| Crystal | Symmetry | Theory | NH3 adsorption energy (HSE06+D4) [eV] |
|---|---|---|---|
| NiSe2O7(101) | P21, monoclinic | an ML model of the study of adsorption in HSE06+D4 (starting from r2SCAN's structures) | -1.6 |